ML estimates for possibly hypothetical materials (not calculations).

formula	functional	remark	result
amorphous Ga72Al17Ti11 oxynitride with 33% N	ML-DFT-r2SCAN	a learned potential made the glass	predicted gap with tail states 2.43 eV
amorphous silicon-antimony-sulfur (7 at.% Si, 12 at.% Sb and 81 at.% S)	ML-DFT-HSE06	a learned potential made the glass	predicted gap without tail states 2.54 eV